# Surrogate-model predictions for real and hypothetical materials (not calculations)

ML-DFT (r2SCAN) predicts that In3W2Se7 (P-6) (at 300 K) has a lattice thermal conductivity without isotope scattering of 6 W/m·K.
ML-DFT (r2SCAN) gives Cd3CrO6 (Cmc21) (at 300 K) a lattice thermal conductivity without isotope scattering of 1.2 W/m·K.
ML-r²SCAN+rVV10 gives RhIrS3 (Pca21) (at 300 K) a lattice thermal conductivity without isotope scattering of 27 W/m·K.
ML-r²SCAN+rVV10 predicts that orthorhombic AgPS (Pbcn, no. 60) (temperature: 300) has an average LTC at 300 K excluding isotope scattering, from r2SCAN Boltzmann transport calculations of 1.3 W/m·K.